Predictions of a model fitted to DFT for real and hypothetical materials (not calculations).

* Ba$_{2}$Zn$_{3}$PGe$_{4}$ (P$\bar{4}$m2, #115): ML-DFT (r2SCAN) Im ε$_{inter}$ at ħω = 5 eV 7.51
* V-Er-Al compound VEr$_{2}$Al (I$\bar{4}$m2, #119): ML-DFT (r2SCAN) Im ε$_{inter}$ at ħω = 5 eV 6.14
* Mg-Ru-Pd compound Mg$_{3}$RuPd$_{2}$ (P4/mmm, #123): ML-DFT (r2SCAN) Im ε$_{inter}$ at ħω = 5 eV 4.74
* Au$_{4}$Ba$_{3}$Si (gold barium silicide) (P4/mmm, #123): ML-DFT (r2SCAN) Im ε$_{inter}$ at ħω = 5 eV 5.73
* PdTi$_{2}$Se$_{4}$ (palladium titanium selenide) (C2/m, #12): ML-DFT (r2SCAN) Im ε$_{inter}$ at ħω = 5 eV 7.40
* NiZrSnS$_{3}$ (nickel zirconium tin sulfide) (Cmcm, #63): ML-r2SCAN+rVV10 Im ε$_{inter}$ at ħω = 5 eV 8.9
* MgCaAuSi$_{3}$ (magnesium calcium gold silicide) (Fmmm, #69): ML-DFT (r2SCAN) Im ε$_{inter}$ at ħω = 5 eV 7.50
* La$_{2}$Co$_{3}$PdP$_{4}$ (lanthanum cobalt palladium phosphide) (P$\bar{4}$m2, #115): ML-DFT (r2SCAN) Im ε$_{inter}$ at ħω = 5 eV 9.6
* Tb-Nb-Al compound Tb$_{5}$Nb$_{4}$Al (P4/mmm, #123): ML-DFT (r2SCAN) Im ε$_{inter}$ at ħω = 5 eV 7.24
* Ti3TaAl2W2 (P3m1): ML-DFT (r2SCAN) Im ε$_{inter}$ at ħω = 5 eV 11.0
* Ag$_{2}$FeSe$_{4}$ (silver iron selenide) (C2/m, #12): ML-DFT (r2SCAN) Im ε$_{inter}$ at ħω = 5 eV 5.39
* MgRh$_{2}$Zn$_{3}$Si$_{2}$ (magnesium rhodium zinc silicide) (P$\bar{6}$m2, #187): ML-DFT (r2SCAN) Im ε$_{inter}$ at ħω = 5 eV 9.9
* RaAsF (Cmcm, #63): ML-r2SCAN+rVV10 Im ε$_{inter}$ at ħω = 5 eV 3.70
* Sc$_{8}$Ta$_{3}$As$_{7}$P$_{4}$ (Cm, #8): ML-DFT (r2SCAN) Im ε$_{inter}$ at ħω = 5 eV 10.0
* MgRu$_{2}$Si (magnesium ruthenium silicide) (Fm$\bar{3}$m, #225): ML-DFT (r2SCAN) Im ε$_{inter}$ at ħω = 5 eV 6.87
* AuSnSe (gold tin selenide) (Pca2$_{1}$, #29): ML-DFT (r2SCAN) Im ε$_{inter}$ at ħω = 5 eV 6.23
* Mg$_{2}$Zr$_{3}$Al$_{8}$Si$_{4}$Rh$_{4}$ (P4/mmm, #123): ML-DFT (r2SCAN) Im ε$_{inter}$ at ħω = 5 eV 10.8
* In-Ir-Ni-Sn compound In$_{2}$Ir$_{2}$NiSn$_{3}$ (Cm, #8): ML-DFT (r2SCAN) Im ε$_{inter}$ at ħω = 5 eV 10.7
* SrGa$_{9}$Ag$_{6}$Bi$_{7}$Pd$_{14}$ (P2$_{1}$/m, #11): ML-DFT (r2SCAN) Im ε$_{inter}$ at ħω = 5 eV 6.27
* Co4Rh3Ag (P4/mmm): ML-DFT (r2SCAN) Im ε$_{inter}$ at ħω = 5 eV 5.11
* Ti$_{2}$NbSi$_{6}$ (titanium niobium silicide) (C222, #21): ML-DFT (r2SCAN) Im ε$_{inter}$ at ħω = 5 eV 20.5
* Zn$_{2}$CoIr$_{3}$Si$_{4}$ (zinc cobalt iridium silicide) (P$\bar{4}$m2, #115): ML-DFT (r2SCAN) Im ε$_{inter}$ at ħω = 5 eV 8.5
* Mg-In-Ag compound Mg$_{6}$InAg$_{5}$ (Immm, #71): ML-DFT (r2SCAN) Im ε$_{inter}$ at ħω = 5 eV 1.78
* Rh$_{3}$Cl$_{3}$F (Cmcm, #63): ML-r2SCAN+rVV10 Im ε$_{inter}$ at ħω = 5 eV 2.44
* Mg-Nb-Co compound MgNb$_{3}$Co$_{8}$ (P3m1, #156): ML-DFT (r2SCAN) Im ε$_{inter}$ at ħω = 5 eV 9.2
* La$_{4}$Ga$_{2}$Fe$_{15}$N$_{4}$ (lanthanum gallium iron nitride) (I4/mmm, #139): ML-DFT (r2SCAN) Im ε$_{inter}$ at ħω = 5 eV 7.11
* Ta-Rh-In compound Ta$_{2}$Rh$_{3}$In$_{2}$ (R$\bar{3}$m, #166): ML-DFT (r2SCAN) Im ε$_{inter}$ at ħω = 5 eV 12.8
* LaNi$_{2}$PbSi (lanthanum nickel lead silicide) (I4mm, #107): ML-DFT (r2SCAN) Im ε$_{inter}$ at ħω = 5 eV 9.3
* LaYAg2Sb4 (P4mm): ML-r2SCAN+rVV10 Im ε$_{inter}$ at ħω = 5 eV 7.74
* In-Co-Cu compound In$_{15}$Co$_{15}$Cu$_{2}$ (Pccm, #49): ML-DFT (r2SCAN) Im ε$_{inter}$ at ħω = 5 eV 10.3
* Sc8P4Se3 (C2/m): ML-DFT (r2SCAN) Im ε$_{inter}$ at ħω = 5 eV 8.19
* Nb$_{3}$AuC$_{2}$ (niobium gold carbide) (P6$_{3}$/mmc, #194): ML-DFT (r2SCAN) Im ε$_{inter}$ at ħω = 5 eV 10.3